Estimated by a model fitted to DFT

{"compound": "hexagonal WSe2", "space_group": "P63/mmc, #194", "system": "Au_i diffusion, bulk 2H, q=-1", "method": "ML-HSE06", "migration barrier [eV]": 1.25}
{"compound": "cubic Sc2O3", "space_group": "Ia-3, #206", "system": "Cu_i diffusion, bixbyite, q=+2", "method": "ML-estimated HSE06", "migration barrier [eV]": 1.38}
{"compound": "hexagonal Si3N4", "space_group": "P63/m, #176", "system": "S_i diffusion, β-phase, q=+2", "method": "ML-estimated r2SCAN", "migration barrier [eV]": 0.61}
{"compound": "cubic SiC", "space_group": "F-43m, #216", "system": "Co_i diffusion, 3C, q=+2", "method": "estimated r2SCAN", "migration barrier [eV]": 2.57}
{"compound": "AlN", "space_group": "P63mc", "system": "Ti migration by the interstitial mechanism, wurtzite, charge +3", "method": "surrogate HSE06", "migration barrier [eV]": 2.15}
{"compound": "cubic Au", "space_group": "Fm-3m, #225", "system": "vacancy-mediated Pt diffusion on the Au sublattice, fcc", "method": "ML-r2SCAN", "migration barrier [eV]": 1.17}
{"compound": "CaF2", "space_group": "Fm-3m", "system": "Ta migration by the vacancy mechanism, fluorite-type, on Ca's site, paired with a vacancy of Ca, charge -1", "method": "estimated r2SCAN", "migration barrier [eV]": 2.64}
{"compound": "ZrO2", "space_group": "P42/nmc", "system": "Sn migration by the interstitial mechanism, tetragonal, charge +2", "method": "estimated HSE06", "migration barrier [eV]": 1.81}
{"compound": "cubic CdTe", "space_group": "F-43m, #216", "system": "S_i diffusion, zinc-blende, q=+2", "method": "ML-predicted r2SCAN", "migration barrier [eV]": 0.68}
{"compound": "cubic C", "space_group": "Fd-3m, #227", "system": "vacancy-mediated W diffusion on the C sublattice, diamond-cubic, q=+2", "method": "surrogate r2SCAN", "migration barrier [eV]": 8.71}
{"compound": "hexagonal WS2", "space_group": "P63/mmc, #194", "system": "interstitial vanadium diffusion, bulk 2H, q=+3", "method": "ML-estimated r2SCAN", "migration barrier [eV]": 1.27}
{"compound": "rhombohedral YOF", "space_group": "R-3m, #166", "system": "Ba_i diffusion, rhombohedral, q=+2", "method": "ML-estimated HSE06", "migration barrier [eV]": 1.95}
{"compound": "cubic InP", "space_group": "F-43m, #216", "system": "vacancy-mediated Ni diffusion on the In sublattice, zinc-blende, q=-2", "method": "estimated r2SCAN", "migration barrier [eV]": 1.9}
{"compound": "cubic AlAs", "space_group": "F-43m, #216", "system": "C_i diffusion, zinc-blende, q=+2", "method": "ML-HSE06", "migration barrier [eV]": 1.09}
{"compound": "GaN", "space_group": "P63mc", "system": "Nb migration by the interstitial mechanism, wurtzite, charge +2", "method": "surrogate HSE06", "migration barrier [eV]": 1.56}
{"compound": "tetragonal SnO", "space_group": "P4/nmm, #129", "system": "K_i diffusion, tetragonal, q=+1", "method": "estimated r2SCAN", "migration barrier [eV]": 0.61}
{"compound": "cubic ZnS", "space_group": "F-43m, #216", "system": "Ru_i diffusion, zinc-blende, q=+3", "method": "ML-HSE06", "migration barrier [eV]": 1.23}
{"compound": "cubic GaSb", "space_group": "F-43m, #216", "system": "Zr_i diffusion, zinc-blende, q=+1", "method": "ML-HSE06", "migration barrier [eV]": 1.75}
{"compound": "La2O3", "space_group": "P-3m1", "system": "C migration by the vacancy mechanism, hexagonal, on O's site, paired with a vacancy of O, charge +2", "method": "ML-predicted r2SCAN", "migration barrier [eV]": 0.98}
{"compound": "cubic In2O3", "space_group": "Ia-3, #206", "system": "Ag_i diffusion, bixbyite, q=+2", "method": "surrogate HSE06", "migration barrier [eV]": 0.74}
{"compound": "ZrN", "space_group": "Fm-3m", "system": "Ga migration by the vacancy mechanism, rock-salt, on N's site, paired with a vacancy of N", "method": "surrogate r2SCAN", "migration barrier [eV]": 3.74}
{"compound": "ZnSe", "space_group": "F-43m", "system": "P migration by the interstitial mechanism, zinc-blende, charge +1", "method": "ML-HSE06", "migration barrier [eV]": 0.79}
{"compound": "tetragonal GeO2", "space_group": "P42/mnm, #136", "system": "Fe_i diffusion, rutile, q=+1", "method": "ML-HSE06", "migration barrier [eV]": 0.42}
{"compound": "Ge", "space_group": "Fd-3m", "system": "Si migration by the interstitial mechanism, diamond-cubic, charge +1", "method": "surrogate r2SCAN", "migration barrier [eV]": 0.73}
{"compound": "MgO", "space_group": "Fm-3m", "system": "Ag migration by the interstitial mechanism, rock-salt, charge 0", "method": "ML-predicted r2SCAN", "migration barrier [eV]": 0.25}
{"compound": "cubic Si", "space_group": "Fd-3m, #227", "system": "vacancy-mediated Zn diffusion on the Si sublattice, diamond-cubic, q=+1", "method": "ML-r2SCAN", "migration barrier [eV]": 1.27}
{"compound": "orthorhombic HfO2", "space_group": "Pca21, #29", "system": "Ag_i diffusion, polar orthorhombic, q=+2", "method": "ML-estimated HSE06", "migration barrier [eV]": 1.71}
{"compound": "tetragonal TiO2", "space_group": "P42/mnm, #136", "system": "interstitial vanadium diffusion, rutile, q=+3", "method": "estimated r2SCAN", "migration barrier [eV]": 1.1}
{"compound": "hexagonal TaN", "space_group": "P-6m2, #187", "system": "vacancy-mediated Ti diffusion on the N sublattice, WC-type", "method": "ML-estimated r2SCAN", "migration barrier [eV]": 4.68}
{"compound": "rhombohedral Al2O3", "space_group": "R-3c, #167", "system": "vacancy-mediated Se diffusion on the O sublattice, corundum, q=0", "method": "estimated HSE06", "migration barrier [eV]": 4.94}
{"compound": "orthorhombic YF3", "space_group": "Pnma, #62", "system": "Pt_i diffusion, orthorhombic, q=0", "method": "ML-predicted r2SCAN", "migration barrier [eV]": 1.16}
{"compound": "cubic GaAs", "space_group": "F-43m, #216", "system": "C_i diffusion, zinc-blende, q=+2", "method": "ML-estimated HSE06", "migration barrier [eV]": 1.1}